compound, symmetry, functional, remark, estimated onset above band gap [eV]
BiAl2SmO6, R-3, ML-r2SCAN shifted to the HSE06 gap, 4f levels left out, 0.226
trigonal Rb3TlW2S8, P-3m1, ML-r2SCAN+rVV10 shifted to the HSE06 gap, -, 0.147
SbCl5, C2/m, ML-r2SCAN+rVV10 shifted to the HSE06 gap, -, 0.256
Rb2ZrS4, Pbca, ML-r2SCAN+rVV10 shifted to the HSE06 gap, -, 0.091
orthorhombic ordered Pb2AsS3I0.5Cl0.5, Pmn21, ML-r2SCAN+rVV10 shifted to the HSE06 gap, -, 0.246
monoclinic Cu2PbB2O6, P21/c, ML-r2SCAN shifted to the HSE06 gap, -, 0.065
monoclinic Ni2BaS4, Cm, ML-r2SCAN shifted to the HSE06 gap, -, 0.197
tetragonal KBiPd2O4, P4/nmm, ML-r2SCAN shifted to the HSE06 gap, -, 0.789
triclinic C14H6BiClN2O4, P-1, ML-r2SCAN+rVV10 shifted to the HSE06 gap, -, 0.075
orthorhombic BaMg14NiO16, Pmmm, ML-r2SCAN+U shifted to the HSE06 gap, -, 0.475
monoclinic Ba2SiTe2S2, P21/m, ML-r2SCAN+rVV10 shifted to the HSE06 gap, -, 0.724
monoclinic Sc2CuRuO6, P21/c, ML-r2SCAN+U shifted to the HSE06 gap, -, 0.096
Mg(CH3)(H5GaC)2, P21/c, ML-r2SCAN+rVV10 shifted to the HSE06 gap, -, 0.147
triclinic C10H15CaNO9As2, P-1, ML-r2SCAN+rVV10 shifted to the HSE06 gap, -, 0.075
monoclinic BiCl3, C2/m, ML-r2SCAN+rVV10 shifted to the HSE06 gap, -, 0.190
triclinic RbNpZnO6, P1, ML-r2SCAN shifted to the HSE06 gap, -, 0.081
K2MgWO2(PO4)2, P41212, ML-r2SCAN shifted to the HSE06 gap, -, 0.045
La4MnOSe6, P63mc, ML-r2SCAN shifted to the HSE06 gap, -, 0.160
monoclinic Zr2S9, C2/c, ML-r2SCAN+rVV10 shifted to the HSE06 gap, -, 0.151
Sr2CoTeO6, P-1, ML-r2SCAN+U shifted to the HSE06 gap, -, 0.933
orthorhombic RaAlFe2O5, Pmma, ML-r2SCAN+U shifted to the HSE06 gap, -, 0.276
orthorhombic Ga(NH3)2PO4, Pnma, ML-r2SCAN+U shifted to the HSE06 gap, -, 0.833
C8F19ClGaN, P-1, ML-r2SCAN+rVV10 shifted to the HSE06 gap, -, 0.133
MgCr2Ti3(PO4)6, P1, ML-r2SCAN+U shifted to the HSE06 gap, -, 0.000
triclinic Sr2MgBiN, P-1, ML-r2SCAN shifted to the HSE06 gap + spin-orbit coupling, -, 0.174
orthorhombic Na5Nb2S4Cl9, Immm, ML-r2SCAN+rVV10 shifted to the HSE06 gap, -, 0.542
triclinic C10H13ClO6, P1, ML-r2SCAN+rVV10 shifted to the HSE06 gap, -, 0.074
monoclinic Ra2NbN3, C2/c, ML-r2SCAN shifted to the HSE06 gap, -, 0.183
orthorhombic ordered CuGe0.75Si0.25O3, Pmm2, ML-r2SCAN+U shifted to the HSE06 gap, -, 0.174
KPrO2, R-3m, ML-r2SCAN shifted to the HSE06 gap, 4f levels left out, 0.132
triclinic Na6CuB4O10, P-1, ML-r2SCAN shifted to the HSE06 gap, -, 0.417
orthorhombic K2GeOS2, Cmc21, ML-r2SCAN shifted to the HSE06 gap, -, 0.245